# Neural-network predictions for real and hypothetical materials (not simulated directly)

trigonal MgCl2 (0001) grown on orthorhombic Ag3PSe4 (010), lattice match 2 was studied in ML-r2SCAN+rVV10 with HSE06 band edges, where its VBO (MgCl2 relative to Ag3PSe4) equals -3.27 eV.
Within ML-r2SCAN+rVV10 with HSE06 band edges, orthorhombic GeAsSe (001) grown on trigonal Ge2Sb2Te5 (0001) is found to have a VBO (GeAsSe relative to Ge2Sb2Te5) of -1.36 eV.
tetragonal LaOF (100) grown on rock-salt MgO (100), lattice match 2 was studied in ML-r2SCAN+rVV10 with HSE06 band edges, where its VBO (LaOF relative to MgO) equals -0.31 eV.
F-43m ZnS(110) on P42/mnm SnO2(110) was studied in ML-r2SCAN+rVV10 with HSE06 band edges, where its VBO (ZnS relative to SnO2) equals 1.88 eV.